Estimated by a model fitted to DFT

Task: estimate the ML-estimated HSE result for Nb on Al's site next to Zr on Al's site in θ-Al2O3 [C2/m] (remark: shallow levels aren't counted).
Answer: (0/+) defect level above the top of the valence band 4.97 eV

Q: What does ML-estimated HSE give for Hf on C's site next to Si on C's site in 4H-SiC [P63mc]?
A: The binding energy E$_b$ (Hf$_{\mathrm{C}}^{••}$ + Si$_{\mathrm{C}}^{×}$ → (Hf$_{\mathrm{C}}$–Si$_{\mathrm{C}}$)$^{••}$, > 0 is attractive) is 0.77 eV.

Q: What does estimated HSE give for Si on Ga's site next to interstitial Li in CuAu-I ordered InGaAs2 [P-4m2] (an ordered alloy)?
A: The binding energy E$_b$ (Si$_{\mathrm{Ga}}^{•}$ + Li$_{\mathrm{i}}^{•}$ → (Si$_{\mathrm{Ga}}$–Li$_{\mathrm{i}}$)$^{••}$, > 0 is attractive) is -0.37 eV.

Q: What does ML-HSE give for a complex of Se incorporated on the O sublattice and F incorporated on the O sublattice (SeO–FO) in m-HfO$_2$ (remark: shallow levels aren't counted)?
A: The (+/3+) defect level above the top of the valence band is 1.63 eV.

Task: estimate the ML-predicted HSE result for a complex of Cr in an interstitial position and P incorporated on the Al sublattice (Cr$_{\mathrm{i}}$–P$_{\mathrm{Al}}$) in 2H-AlN.
Answer: binding energy E$_b$ (P$_{\mathrm{Al}}^{••}$ + Cr$_{\mathrm{i}}^{••}$ → (P$_{\mathrm{Al}}$–Cr$_{\mathrm{i}}$)$^{••••}$, > 0 is attractive) -1.75 eV

Q: What does surrogate HSE give for a complex of Ta incorporated on the Cu sublattice and Mg incorporated on the Cu sublattice (TaCu–MgCu) in Cu$_2$O [Pn$\bar{3}$m, No. 224]?
A: The binding energy E$_b$ (neutral defects, > 0 is attractive) is 0.39 eV.

Q: What does ML-predicted HSE give for Nb hopping between interstitial positions in zinc blende AlAs (q=0)?
A: The migration barrier is 1.76 eV.

Q: What does surrogate HSE give for a complex of Li in an interstitial position and a P monovacancy (Li$_{\mathrm{i}}$–V$_{\mathrm{P}}$) in ZB InP?
A: The binding energy E$_b$ (Fermi energy at the valence band edge, > 0 is attractive) is -0.51 eV.

Task: estimate the ML-r²SCAN result for Pt hopping between interstitial positions in bixbyite O$_3$Sc$_2$ (q=+4).
Answer: migration barrier 2.17 eV

Q: What does surrogate HSE give for a complex of Sr incorporated on the Ga sublattice and Sr incorporated on the Ga sublattice (SrGa–SrGa) in wurtzite GaN [P6$_3$mc, No. 186]?
A: The binding energy E$_b$ (neutral defects, > 0 is attractive) is 0.41 eV.

Q: What does ML-predicted HSE give for a complex of F in an interstitial position and Sn incorporated on the Si sublattice (F$_{\mathrm{i}}$–Sn$_{\mathrm{Si}}$) in zinc blende Si$_{0.5}$Ge$_{0.5}$ (ordered mixed crystal)?
A: The binding energy E$_b$ (neutral defects, > 0 is attractive) is 0.06 eV.

Task: estimate the estimated HSE result for a complex of Sr incorporated on the Zr sublattice and Re incorporated on the Zr sublattice (SrZr–ReZr) in monoclinic O$_2$Zr.
Answer: binding energy E$_b$ (Re$_{\mathrm{Zr}}^{•}$ + Sr$_{\mathrm{Zr}}$′′ → (Re$_{\mathrm{Zr}}$–Sr$_{\mathrm{Zr}}$)′, > 0 is attractive) 0.63 eV

Task: estimate the ML-HSE result for a complex of S incorporated on the O sublattice and N incorporated on the O sublattice (SO–NO) in bixbyite In$_2$O$_3$ [Ia$\bar{3}$, No. 206].
Answer: binding energy E$_b$ (neutral defects, > 0 is attractive) 0.49 eV

Task: estimate the ML-estimated r²SCAN result for migration of the As$_{\mathrm{O}}$–V$_{\mathrm{O}}$ pair in rutile O$_2$Sn (q=-1).
Answer: migration barrier 3.08 eV

Task: estimate the surrogate HSE result for Mg on Si's site next to N on Si's site in diamond cubic Si [Fd-3m] (remark: shallow levels aren't counted).
Answer: acceptor ionization energy (-/0) 0.31 eV

Q: What does ML-predicted HSE give for As on Ca's site next to interstitial H in CaF2 [Fm-3m] (remark: shallow levels aren't counted)?
A: The (4-/2-) defect level below the bottom of the conduction band is 0.74 eV.